Crystal, Space group, Method, Longitudinal sound speed [km/s]
Ba2Mo3As3, P-6m2, ML-r2SCAN meta-GGA, 4.17
cubic LaHfFe2, "Fm-3m, #225", ML-r2SCAN meta-GGA, 3.37
Ag2PoGeTe4, Fmm2, ML-r²SCAN+rVV10, 2.95
hexagonal ZnBP3Au6, "P-6m2, #187", ML-r2SCAN meta-GGA, 3.46
monoclinic C2H4N12, "P2_1/c, #14", ML-r²SCAN+rVV10, 3.92
NdPdRu2, P4/nmm, ML-r2SCAN meta-GGA, 4.57
LaNiGa2, Cmcm, ML-r2SCAN meta-GGA, 4.33
CoPtSb, Pnma, ML-r2SCAN meta-GGA, 4.09